Estimates for ideal, clean interfaces

* LuPd(111) on LiGa(110): estimated r2SCAN+rVV10 work of separation W_sep 2 J/m2
* tantalum monoboride (010) on Nb2B3(010): estimated r2SCAN+rVV10 work of separation W_sep 7.5 J/m2
* ruthenium dioxide (101) on titanium nickel tin (110): estimated r2SCAN+rVV10 (remark: this method failed a lab check: work of separation) work of separation W_sep 3.3 J/m2
* Fm-3m Cu(110) on Pnma TiSi(210): estimated r2SCAN+rVV10 work of separation W_sep 2.7 J/m2